Predictions of a model fitted to DFT (not calculations):

| compound | functional | unrelaxed W$_{sep}$ [J/m²] |
|---|---|---|
| monolayer GeS on Al(110) | ML-r2SCAN+rVV10 | 1.1 |
| 1L-GaS on a ZrN (100) electrode | ML-r2SCAN+rVV10 | 1.5 |
| 1L-PtTe$_{2}$ on an Os (10$\bar{1}$0) electrode | ML-r2SCAN+rVV10 | 2.3 |
| 1L-BiOCl on a Pb (100) electrode | ML-r2SCAN+rVV10 | 0.3 |
| 1L-BiOI on a ZrC (100) electrode | ML-r2SCAN+rVV10 | 0.4 |
| 1L-α-In$_{2}$Se$_{3}$ (octahedral In down) on a Nb (110) electrode | ML-r2SCAN+rVV10 | 5.9 |
| 1L-GeS on a Sb (01$\bar{1}$2) electrode | ML-r2SCAN+rVV10 | 0.4 |
| 1L-BiOBr on a Sc (0001) electrode | ML-r2SCAN+rVV10 | 1.6 |
| monolayer ZrSe2 on Td-WTe2 | ML-r2SCAN+rVV10 | 0.3 |
| 1L-GeSe on a NbC (100) electrode | ML-r2SCAN+rVV10 | 0.8 |
| 1L-PtS$_{2}$ on a Cd (0001) electrode | ML-r2SCAN+rVV10 | 0.6 |
| 1L-SnS$_{2}$ on an Ag (100) electrode | ML-r2SCAN+rVV10 | 0.9 |
| monolayer PdSe2 on VN(100) | ML-r2SCAN+rVV10 | 0.9 |
| monolayer SnO on Sb(0001) | ML-r2SCAN+rVV10 | 0.2 |
| 1L-PdSe$_{2}$ on a PdBi$_{2}$ electrode | ML-r2SCAN+rVV10 | 0.4 |
| 1L-HfSe$_{2}$ on a VS$_{2}$ electrode | ML-r2SCAN+rVV10 | 0.3 |